Surrogate-model predictions

B on Hf's site next to interstitial H in monoclinic HfO2 (space group P21/c) was studied in estimated HSE06 hybrid DFT, where its binding energy (positive if they attract) (Fermi level at the host's own trapped hole's level) equals 0.65 eV.
Within ML-HSE06 hybrid DFT, B on C's site next to interstitial Fe in 3C-SiC (space group F-43m) is found to have a binding energy (positive if they attract) (between neutral defects) of 2.41 eV.
A pair made of Ca substituting for Al and an interstitial N atom (Ca_Al–N_i) in corundum (Al2O3) was studied in ML-HSE06 hybrid DFT, where its binding energy (positive if they attract) (Ca_Al(+1) + N_i(+2) → Ca_Al–N_i(+3)) equals 0.68 eV.
A pair made of substitutional Te and an interstitial Co atom (Te_Si–Co_i) in diamond cubic Si was studied in ML-predicted HSE06 hybrid DFT, where its binding energy (positive if they attract) (between neutral defects) equals 0.45 eV.